Estimates from a network trained on simulations for materials that may not exist

Task: estimate the ML-HSE06 result for Li3Ba2NbN4 (space group C2/c).
Answer: static dielectric constant 18

Task: estimate the ML-r²SCAN+U result for Cu2GaO2(BO3) (space group Pbam).
Answer: electron effective mass 7 m_e

Task: estimate the ML-r2SCAN result for Sr2Cu4AlGe3 (space group I-42m).
Answer: plasma frequency 5.2 eV

Q: What does ML-r2SCAN give for the SrAl2As2 (001) surface (space group I4/mmm)?
A: The work function is 1.9 eV.

Task: estimate the ML-r2SCAN result for the CuSi–amorphous Al2O3 interface (remark: a learned potential made the glass; this method failed a lab check).
Answer: effective work function 4.2 eV

Q: What does ML-r²SCAN+rVV10 give for amorphous germanium silicon oxynitride (Si/(Ge+Si) = 0.33, N/(N+O) = 0.39) (remark: a learned potential made the glass)?
A: The density is 3.9 g/cm³.

Task: estimate the ML-r2SCAN result for the YCuSb2 (113) surface (space group P4/nmm).
Answer: work function 4.2 eV

Task: estimate the ML-HSE06 with spin–orbit coupling result for In0.1875Al0.1875Ga0.625As/In0.3125Al0.6875As on GaSb(001) (remark: this method failed a lab check).
Answer: electron barrier from the first layer into the second 0.5 eV